{"formula": "MgRhP", "sg": "Pnma, no. 62", "case": "Rh_Mg–Mg_Rh double antisite, charge: 0", "xc": "ML-DFT-r2SCAN", "energy to exchange two nearby atoms [eV]": 2.08}
{"formula": "ScPd5Ga2", "sg": "I4/mmm, no. 139", "xc": "ML-DFT-r2SCAN", "plasma frequency [eV]": 3.86}
{"formula": "Ni3Bi", "sg": "Pm-3m, no. 221", "xc": "ML-DFT-r2SCAN", "shear modulus [GPa]": 50}
{"formula": "amorphous Ti72Al12Hf9Pd7 oxide", "xc": "ML-r²SCAN+rVV10", "remark": "a learned potential made the glass", "Young's modulus [GPa]": 127}
{"formula": "Cu4Zr3Bi4", "sg": "Immm, no. 71", "xc": "ML-r²SCAN+rVV10", "plasma frequency [eV]": 3.06}
{"formula": "Ca2NiMoO6", "sg": "P2_1/c, no. 14", "xc": "ML-r²SCAN+U and HSE06", "electronic permittivity": 4.88}
{"formula": "GaAl3Ge2SbAs3", "sg": "R3m, no. 160", "xc": "ML-DFT-r2SCAN", "estimated band gap [eV]": 0.63}
{"formula": "Au3Cu on Ge(001)", "xc": "ML-DFT-r2SCAN", "interface energy [J/m²]": 0.56}